Rough figures, taken from calculations and perturbed at random

Formula  Case  Functional  Remark  E_C − ε(+1/0) [eV]
polar orthorhombic HfO2  Y atom occupying a Hf site  approximate HSE06  the host may rearrange around Y_Hf(+1)  5.71